Output of a DFT surrogate (not first-principles results):

With ML-r2SCAN meta-GGA, we obtain for the neutral oxygen vacancy in Pa2Mo2O11 [Pmn21, no. 31] (in the oxygen-rich limit) a formation energy of 3.9 eV. Calculations on a neutral Te vacancy in Ac5GeTe4 [I4/m] (Te-rich) with ML-r2SCAN+rVV10 yield a formation energy of 4.6 eV. Calculations on the neutral oxygen vacancy in RbBa7Lu4Bi4O24 [P-43m, no. 215] (in the oxygen-rich limit) with ML-r2SCAN meta-GGA yield a formation energy of 0.2 eV. Calculations on the neutral oxygen vacancy in Bi12SnO20 [I23, no. 197] (in the oxygen-rich limit) with ML-r2SCAN meta-GGA yield a formation energy of 2.8 eV. Calculations on the neutral strontium vacancy in SrCo4O8 [R-3m, no. 166] (in the strontium-rich limit) with ML-r2SCAN+U yield a formation energy of 9.0 eV. With ML-r2SCAN meta-GGA, we obtain for a neutral O vacancy in HfO2 [P212121] (O-rich) a formation energy of 6.6 eV. Calculations on the neutral germanium vacancy in Ti2Nb2GeC3 [P63/mmc, no. 194] (in the germanium-rich limit) with ML-r2SCAN meta-GGA yield a formation energy of 1.1 eV. Calculations on the neutral oxygen vacancy in Zn2AlO2N [Cmc21, no. 36] (in the oxygen-rich limit) with ML-r2SCAN meta-GGA yield a formation energy of 5.3 eV. With ML-r2SCAN meta-GGA, we obtain for the neutral bromine vacancy in YSiHBrF3 [P2/m, no. 10] (in the bromine-rich limit) a formation energy of 4.0 eV. Calculations on the neutral yttrium vacancy in Y3AgGa12 [P4/mmm, no. 123] (in the yttrium-rich limit) with ML-DFT-LDA yield a formation energy of 2.7 eV. With ML-r2SCAN meta-GGA, we obtain for the neutral palladium vacancy in SmPd2Pb [Fm-3m, no. 225] (in the palladium-rich limit) a formation energy of 0.5 eV. With ML-r2SCAN meta-GGA, we obtain for the neutral oxygen vacancy in LiBr·H2O [Cmcm, no. 63] (in the oxygen-rich limit) a formation energy of 3.5 eV. Calculations on a neutral Te vacancy in NbTe2 [P-3m1] (Te-rich) with ML-r2SCAN+rVV10 yield a formation energy of 2.2 eV. Calculations on the neutral nitrogen vacancy in La2GaN [Cmcm, no. 63] (in the nitrogen-rich limit) with ML-r2SCAN meta-GGA yield a formation energy of 3.3 eV. With ML-r2SCAN meta-GGA, we obtain for the neutral selenium vacancy in Cu6GeWSe8 [P63mc, no. 186] (in the selenium-rich limit) a formation energy of 2.4 eV. Calculations on a neutral O vacancy in MnRu2O6 [P321] (O-rich) with ML-r2SCAN+U yield a formation energy of 3.5 eV.